Neural-network predictions (not calculations)

With ML-r²SCAN, we obtain for Y2RuPt3 (Cmmm) a hydrostatic bulk modulus of 161 GPa.

With ML-r²SCAN, we obtain for tetragonal Sc-Hf-Ru compound ScHf4Ru5 (P4/mmm, No. 123) a hydrostatic bulk modulus of 197 GPa.

With ML-r2SCAN+rVV10, we obtain for orthorhombic Y4Bi3Te (yttrium bismuth telluride) (Cmmm, No. 65) a hydrostatic bulk modulus of 62 GPa.

With ML-r²SCAN, we obtain for cubic V-Mn-Ru-Al compound VMnRuAl (F-43m, No. 216) a hydrostatic bulk modulus of 166 GPa.

Calculations on cubic Sc2InO4 (scandium indium oxide) (Fd-3m, No. 227) with ML-r²SCAN yield a hydrostatic bulk modulus of 148 GPa.

Calculations on BaSb2 (P6/mmm) with ML-r²SCAN yield a hydrostatic bulk modulus of 34 GPa.

With ML-r2SCAN+rVV10, we obtain for Ta4Sb4C2S5O2 (P3m1) a hydrostatic bulk modulus of 47 GPa.

With ML-r²SCAN, we obtain for hexagonal Ti2IrP2 (titanium iridium phosphide) (P6_3/mmc, No. 194) a hydrostatic bulk modulus of 179 GPa.

Calculations on Hf4AuN3 (P63/mmc) with ML-r²SCAN yield a hydrostatic bulk modulus of 221 GPa.

Calculations on orthorhombic Yb2Y33Ga6Ge24B12 (Immm, No. 71) with ML-r²SCAN yield a hydrostatic bulk modulus of 86 GPa.

Calculations on tetragonal Cr-Mn-Rh compound CrMnRh6 (P4/mmm, No. 123) with ML-r²SCAN yield a hydrostatic bulk modulus of 234 GPa.

With ML-r²SCAN, we obtain for orthorhombic Hf16TiIn5GaPd5 (Cmmm, No. 65) a hydrostatic bulk modulus of 125 GPa.

With ML-r²SCAN, we obtain for Cs2ZnO2 (Pbcn) a hydrostatic bulk modulus of 32 GPa.

With ML-r²SCAN, we obtain for ScNiIr2 (P4/mmm) a hydrostatic bulk modulus of 228 GPa.

Calculations on tetragonal Sr-W compound Sr4W (I4/mmm, No. 139) with ML-r²SCAN yield a hydrostatic bulk modulus of 18 GPa.

With ML-r²SCAN, we obtain for tetragonal BaMnRuGe2 (barium manganese ruthenium germanide) (I-4m2, No. 119) a hydrostatic bulk modulus of 59 GPa.